A fitted model's guesses (not calculations):

We ran ML-r²SCAN+rVV10 on Pd3Te2(010) on an OsSb2(110) substrate (remark: this method failed a lab check) and found that its W_sep is 1.55 J m-2.
We ran ML-r²SCAN+rVV10 on NiGe(011) on a RbCl(100) substrate (remark: this method failed a lab check) and found that its W_sep is 0.30 J m-2.
We ran ML-r²SCAN+rVV10 on FeNi3(100) on an InGaP2(100) [zincblende (110)] substrate, lattice match 2 (remark: this method failed a lab check) and found that its W_sep is 2.99 J m-2.
When NaTmS2(10-11) on a Mg2Ge(110) substrate is calculated with ML-r²SCAN+rVV10 (remark: this method failed a lab check), the W_sep is 0.69 J m-2.
When TaB2(10-11) on a ThIr5(10-10) substrate is calculated with ML-r²SCAN+rVV10 (remark: this method failed a lab check), the W_sep is 3.76 J m-2.
We ran ML-r²SCAN+rVV10 on Ni2Ge(001) on a HfSe2(0001) substrate, lattice match 2 (remark: this method failed a lab check) and found that its W_sep is 0.93 J m-2.
We ran ML-r²SCAN+rVV10 on P213 RhSi(100) on P-1 HfZrO4(101) [baddeleyite (-101)] (remark: this method failed a lab check) and found that its W_sep is 1.39 J m-2.
When NdSb(100) on a ZnGeAs2(110) substrate is calculated with ML-r²SCAN+rVV10 (remark: this method failed a lab check), the W_sep is 0.65 J m-2.
When Li(111) on a cubic La(111) substrate is calculated with ML-r²SCAN+rVV10 (remark: this method failed a lab check), the W_sep is 1.18 J m-2.
When Al(100) on a RhF3(01-12) substrate is calculated with ML-r²SCAN+rVV10 (remark: this method failed a lab check), the W_sep is 3.37 J m-2.
When P63/mmc Zr2InN(0001) on R-3c In5Cl9(10-11) is calculated with ML-r²SCAN+rVV10 (remark: this method failed a lab check), the W_sep is 2.21 J m-2.
When Ir2Si(010) on a Nb2Se(001) substrate is calculated with ML-r²SCAN+rVV10 (remark: this method failed a lab check), the W_sep is 2.22 J m-2.
When Im-3m W(111) on Pm-3m CsCl(110) is calculated with ML-r²SCAN+rVV10 (remark: this method failed a lab check), the W_sep is 0.79 J m-2.
We ran ML-r²SCAN+rVV10 on C2/c GdNbO4(010) on R-3m NaTmS2(0001) (remark: this method failed a lab check) and found that its W_sep is 0.38 J m-2.
When HoTl(110) on a Bi2Te2Se(0001) substrate is calculated with ML-r²SCAN+rVV10 (remark: this method failed a lab check), the W_sep is 1.06 J m-2.
When Cu2GeS3(010) on a monoclinic Al2O3(100) substrate is calculated with ML-r²SCAN+rVV10 (remark: this method failed a lab check), the W_sep is 0.37 J m-2.